# Output of a DFT surrogate for materials that may not exist (not calculations)

| crystal | space group | method | ωp [eV] |
|---|---|---|---|
| LaPd4Te2 | P4_2/mnm | ML-r2SCAN | 2.8 |
| Ni12Sn2Mo6PbW24 | I-4m2 | ML-r2SCAN | 2.9 |
| Mn3V17Cr4Ga12Si7 | R3m | ML-r2SCAN | 1.5 |
| BaY2Hf2In2 | R-3m | ML-r2SCAN | 2.0 |